ML-r²SCAN predicts that Ti8Hg(110) [No. 139] has a WF of 4.17 eV.